| Compound | Functional | Remark | Result |
|---|---|---|---|
| GeSn (9.375% Sn)/MgS on a (110) In0.1875Al0.1875Ga0.625As substrate | ML-HSE06+SOC | this method failed a lab check | Ec(MgS) - Ec(Ge0.90625Sn0.09375) 0.73 eV |
| SiGe (75% Ge)/SiGe (3.125% Ge) on a (001) Hg0.25Mg0.75Se substrate | ML-HSE06+SOC | this method failed a lab check | Ec(Si0.96875Ge0.03125) - Ec(Si0.25Ge0.75) -0.44 eV |